Estimates for ideal, clean interfaces

[ML-r2SCAN+rVV10] P63/mmc Hf(10-11) on Pm-3m NiAl(110): work of separation = 3.73 J/m²
[ML-r2SCAN+rVV10] Cu (111) (Fm-3m)/Mo3Si (111) (Pm-3n) stack: work of separation = 3.45 J/m²
[ML-r2SCAN+rVV10] Cmc21 Sr2Nb2O7(010) on I-42d CuGaS2(110): work of separation = 0.33 J/m²
[ML-r2SCAN+rVV10] HfB2 (0001) (P6/mmm)/SiGe (110) (F-43m) stack (remark: this method failed a lab check: work of separation): work of separation = 3.99 J/m²
[ML-r2SCAN+rVV10] Ni3P (110) (I-4)/Ti (0001) (P6_3/mmc) stack: work of separation = 4.35 J/m²
[ML-r2SCAN+rVV10] I41/amd ScVO4(101) on Pm-3m BaZrO3(100): work of separation = 1.32 J/m²
[ML-r2SCAN+rVV10] Ru2Si (010) (Pnma)/AuZn (110) (Pm-3m) stack: work of separation = 3.4 J/m²
[ML-r2SCAN+rVV10] NbB2 (11-20) (P6/mmm)/La (111) (Fm-3m) stack: work of separation = 3.39 J/m²